Surrogate-model predictions

Compound; Functional; Remark; Work of separation [J/m^2]
Pm-3m Sc3InN(100) on Pnma SrRuO3(010); ML-estimated r2SCAN+rVV10; -; 4.5
CoSi2(110) [Fm-3m] with an YB12(110) [Fm-3m] overlayer; ML-estimated r2SCAN+rVV10; -; 4
Pnma NiSi(001) on P-3m1 ZrS2(0001); ML-estimated r2SCAN+rVV10; this method failed a lab check: work of separation; 0.9
CaAg(001) [Cmcm] with a Pd(111) [Fm-3m] overlayer; ML-estimated r2SCAN+rVV10; -; 3.1
OsSi(100) [P2_13] with a Li(110) [Im-3m] overlayer; ML-estimated r2SCAN+rVV10; this method failed a lab check: work of separation; 2.6
CdS(10-10) [P6_3mc] with a RuSi(100) [P2_13] overlayer; ML-estimated r2SCAN+rVV10; -; 1.2
Nb3Sn(111) [Pm-3n] with a ZrTe(11-20) [P-6m2] overlayer; ML-estimated r2SCAN+rVV10; -; 2.6
WC(10-10) [P-6m2] with a MoC(10-11) [P-6m2] overlayer; ML-estimated r2SCAN+rVV10; -; 5